Calculated results with some random noise added

Compound	Space group	Case	Method	Remark	Result
wurtzite GaN	P63mc	C on N's site next to Mn on Ga's site	approximate HSE06	-	charge-state transition level (0/−) referenced to the VBM 1.5 eV
monoclinic HfO2	P21/c	Lu on Hf's site next to Lu on Hf's site	approximate HSE06	the host may rearrange around Lu_Hf–Lu_Hf(0)	E_bind for neutral pair from neutral constituents (positive if bound) 0.8 eV
4H-SiC	-	complex of Mg incorporated on the Si sublattice and Al incorporated on the Si sublattice	approximate HSE06	-	charge-state transition level (−/2−) under the CBM 2.43 eV